{"formula": "orthorhombic BaMgF4(010) deposited on hexagonal AlN(10-10)", "xc": "ML-r2SCAN+rVV10 with HSE06 band edges", "hole barrier from BaMgF4 into AlN [eV]": -4.58}
{"formula": "rhombohedral NaErS2(0001) deposited on cubic CsPbF3(100)", "xc": "ML-r2SCAN+rVV10 with HSE06 band edges", "remark": "4f levels left out", "hole barrier from NaErS2 into CsPbF3 [eV]": -0.22}